Machine-learning estimates, not calculations

alpha-Al2O3 in R-3c, P on Al's site next to interstitial Na
functional: ML-DFT-HSE06
association energy (positive means attraction) for P$_{\mathrm{Al}}^{0}$ + Na$_{\mathrm{i}}^{+}$ → (P$_{\mathrm{Al}}$-Na$_{\mathrm{i}}$)$^{+}$: 0.55 eV

diamond cubic Si in Fd-3m, Sn on Si's site next to interstitial vanadium (V, which isn't a vacancy)
functional: ML-estimated DFT-HSE06
remark: shallow levels aren't counted
(+/2+) charge transition level above the VBM: 0.4 eV

4H-SiC, Lu substituting for Si complexed with P substituting for Si (Lu$_{\mathrm{Si}}$–P$_{\mathrm{Si}}$)
functional: estimated DFT-HSE06
association energy (positive means attraction) for Lu$_{\mathrm{Si}}^{-}$ + P$_{\mathrm{Si}}^{+}$ → (Lu$_{\mathrm{Si}}$-P$_{\mathrm{Si}}$)$^{0}$: 0.6 eV

wurtzite GaN in No. 186, F substituting for N complexed with W substituting for Ga (F$_{\mathrm{N}}$–W$_{\mathrm{Ga}}$)
functional: ML-estimated DFT-HSE06
association energy (positive means attraction) for neutral pair from neutral constituents: 1.1 eV

monoclinic HfO$_2$, B substituting for Hf complexed with In substituting for Hf (B$_{\mathrm{Hf}}$–In$_{\mathrm{Hf}}$)
functional: ML-predicted DFT-HSE06
remark: shallow levels aren't counted
(0/+) charge transition level above the VBM: 0.63 eV

β-Ga$_2$O$_3$, migration of the vanadium interstitial, +2 charge state
functional: estimated DFT-r2SCAN
migration barrier: 0.85 eV

monoclinic ZrO$_2$ in No. 14, oxygen divacancy (V$_{\mathrm{O}}$–V$_{\mathrm{O}}$)
functional: ML-estimated DFT-HSE06
remark: shallow levels aren't counted
(2-/-) charge transition level above the VBM: 5.05 eV

InGaZnO4 in P2/m, Ca on In's site next to Ga on Zn's site, an ordered alloy
functional: surrogate DFT-HSE06
association energy (positive means attraction) for neutral pair from neutral constituents: 2.9 eV